Provenance: each value below was estimated by a machine-learned model emulating the named method, and none was calculated or measured. Some random noise has been added.

With estimated HSE06, the defect-defect binding energy for interstitial C directly beside interstitial Cu in α-quartz SiO2 (remark: all defects neutral) is about 3.6 eV.
Here the neutral-pair binding energy for a defect pair in GaAs (F-43m) with a single Ru interstitial next to interstitial Li is given by estimated HSE06 as 0.7 eV.
Entry for a single Ti interstitial immediately neighbouring S at an interstitial site in ZnTe (F-43m): estimated HSE06 defect binding energy (pair and separate parts all uncharged, positive means bound) = 2.8 eV.
Based on estimated HSE06, the pair stabilization energy (energy saved by combining two neutral defects into a neutral complex) for the product of interstitial Ta falling into the V_Cd defect in CdTe (F-43m) is estimated at 3.88 eV.
For the binding energy (drop in energy from two distant neutral defects to one neutral pair) of the Ru adatom adjacent to an adsorbed W atom in monolayer MoSe2, estimated HSE06 yields about 2.5 eV.
Method: estimated HSE06; property: binding energy (neutral pair relative to its separate neutral parts, positive if bound); structure: Ga2O3 (C2/m) containing N occupying one O site and substitutional W on the Ga site as nearest neighbours; value: 2.45 eV.
